Tl3LaSc2S6 [C2/m] / ML-r²SCAN+rVV10 / electron band mass: 1.23 m₀
braggite PdPt3S4 / ML-DFT (r2SCAN) / electron band mass: 0.68 m₀
LaCoInO5 [R-3] / ML-r²SCAN+U, without spin-orbit coupling, over all directions / electron band mass: 5.0 m₀
ZnGa2SnN4 [P-1] / ML-r²SCAN+rVV10 / electron band mass: 0.142 m₀
C12H8Cl2CoN4S2 [P-1] / ML-r²SCAN+rVV10 / electron band mass: 10.4 m₀
yttrium orthosilicate [Pnma] / ML-DFT (r2SCAN) / electron band mass: 0.79 m₀
CaLa2GeO6 [R-3] / ML-DFT (r2SCAN) / electron band mass: 3.0 m₀
C15H13Cl2N3O5 [Cc] / ML-r²SCAN+rVV10 / electron band mass: 10.3 m₀